These calculated values have been blurred a little, so none is exact

According to approximate HSE06, Be on B's site next to interstitial H in bulk hexagonal BN has an association energy for Be_B(-1) + H_i(-1) → Be_B–H_i(-2) of -0.27 eV.